Machine-learning estimates, not calculations

Calculations on the B_Hf-H_i complex in monoclinic HfO2 (space group P21/c) with estimated HSE06 yield an energy gain upon B_Hf(0) + H_i(+1) → B_Hf–H_i(+1) of 1.03 eV.